Machine-learning estimates, not calculations

Q: What does ML-predicted r2SCAN+rVV10 give for a film of CoAsS(010) on SnF4(001)?
A: The work of separation is 0.6 J/m².

Q: What does ML-predicted r2SCAN+rVV10 give for P-62m TaN(10-10) on Fm-3m Pd(111)?
A: The work of separation is 4.3 J/m².

Q: What does ML-predicted r2SCAN+rVV10 give for I4mm BaSrTi2O6(100) [perovskite (110)] on Pnma CaZrO3(100)?
A: The work of separation is 2.7 J/m².

Task: estimate the ML-predicted r2SCAN+rVV10 result for a film of TaSb2(001) on ZnGeN2(010) (remark: this method failed a lab check: work of separation).
Answer: work of separation 2.8 J/m²

Q: What does ML-predicted r2SCAN+rVV10 give for a film of SnO2(110) on Ga2AsP(100) [zincblende (110)]?
A: The work of separation is 1.4 J/m².

Task: estimate the ML-predicted r2SCAN+rVV10 result for a film of CoGa(110) on Cu15Si4(110).
Answer: work of separation 2.9 J/m²

Task: estimate the ML-predicted r2SCAN+rVV10 result for a film of Ir3Ge7(110) on Mg2Si(110) (remark: this method failed a lab check: work of separation).
Answer: work of separation 1.8 J/m²

Task: estimate the ML-predicted r2SCAN+rVV10 result for a film of FePt(100) on Cs2P3(001) (remark: this method failed a lab check: work of separation).
Answer: work of separation 0.4 J/m²